Within ML-r2SCAN+rVV10, trigonal K₄La₄Ti₄Po₉Te₃ [P-3m1, no. 164] is found to have a plasma frequency of 0.81 eV.